At the ML-DFT-r2SCAN level, an amorphous SiO2/HfO2 stack with an oxide layer whose cations are 75% yttrium and 25% germanium (remark: a learned potential made the glass; this method failed a lab check; the HfO2 is largely crystalline) shows a threshold-voltage change (ΔV_TH) of -0.306 V.